crystal, space group, system, theory, remark, result
Hg0.375Mg0.625Te/CdTe on CdTe(001), -, -, ML-HSE06 + SOC, this method failed a lab check, conduction-band edge of CdTe above that of Hg0.375Mg0.625Te 0.0 eV
Au(100) [Fm-3m]/MnGa(001) [P4/mmm] interface, -, -, ML-r2SCAN+rVV10, this method failed a lab check, separation work 3.5 J/m^2
NaTaO3/BiScO3 heterostructure grown on Ca0.5Pb0.5HfO3(001), -, -, an ML model of a dielectric-dependent hybrid + SOC, this method failed a lab check, valence-band edge of NaTaO3 above that of BiScO3 -0.7 eV
Sc7TiIr16Al8, "I4/mmm, No. 139", -, ML-DFT (r2SCAN), -, shear modulus G 113 GPa
"amorphous SiCaOxNy (Si:Ca = 67:33, O:N = 73:27)", -, -, ML-DFT (r2SCAN), a learned potential made the glass, static dielectric constant ε0 9
Sc5HfN5, "C2/m, No. 12", "N diffusing interstitially, path: the easiest", ML-r2SCAN on a learned potential's paths, -, migration energy ΔEm 2.8 eV
Ca5VP4, "Pmc21, No. 26", "P self-interstitial, in the growth that favours it most", ML-r2SCAN with HSE06 band edges, further charges may be stable, formation energy for EF in the middle of the band gap 1.3 eV
BaIr2C2, "Fddd, No. 70", -, ML-DFT (r2SCAN), -, bare plasma frequency ωpl 2.8 eV
amorphous Sr52Ti35W13 oxide, -, -, ML-r2SCAN+rVV10, a learned potential made the glass, mass density (ρ) 4.7 g/cc
Fe3AlH, "Pm-3m, No. 221", -, "ML-r2SCAN, quasi-harmonic to first order", -, r²SCAN orientation-averaged coefficient of linear thermal expansion at room temperature 11 ×10⁻⁶ K⁻¹
TlI(001) [Cmcm]/SrCO3(101) [Pnma] heterojunction, -, -, ML-r2SCAN+rVV10 with HSE06 band edges, -, valence-band edge of TlI above that of SrCO3 1.8 eV
Mg2PdZn3, P63/mmc, (11-24) surface, ML-DFT (r2SCAN), -, r²SCAN adsorption energy of H -0.2 eV
RbSiPb3S9, "C2/c, No. 15", -, ML-r2SCAN+rVV10, -, electron band mass 2.5 mₑ
BaAl2GeO6, "C2/c, No. 15", -, ML-DFT (r2SCAN), -, static dielectric constant ε0 8
Ca2La4ScTe8RhSe3, "Pnma, No. 62", -, ML-DFT (r2SCAN), -, shear modulus G 26 GPa
Mg2Cd3Se5, "I-4m2, No. 119", "Ru atom occupying a Mg lattice site, in the growth that favours it most", ML-r2SCAN+rVV10 with HSE06 band edges, further charges may be stable, formation energy for EF in the middle of the band gap 1.9 eV